Estimates from a network trained on simulations for materials that may not exist:

At the ML-HSE level, a (21-34) slab of Bi6O12Se in R-3 (from the bulk band edges) shows an ionization potential of 5.97 eV. According to ML-HSE, ZrSeF2 in I4/mmm has an electronic dielectric constant of 6.04. According to ML-r2SCAN+rVV10 with HSE06 band edges, W(110) on Ga2O3(01−12) (corundum structure) has an n-type Schottky barrier height of 0.86 eV. According to ML-r²SCAN, Tl in Cu at 500 K has a Gibbs energy of GB segregation of -0.75 eV. According to ML-r2SCAN+U and HSE06, Al3Cu2Gd3O12 in Ia-3d has an electronic dielectric constant of 4.57. At the ML-r²SCAN level, B2C2Pr in P4/mbm shows a ρ(300 K) of 15.9 μΩ-cm. At the ML-r2SCAN+rVV10 level, Si24.6Sn13.8O30.8N30.8 glass (remark: a learned potential made the glass) shows a mass density of 4.21 g/cm³. According to ML-r²SCAN, Ba2O5W in Pna21 has an optical dielectric constant calculated with r2SCAN of 4.09.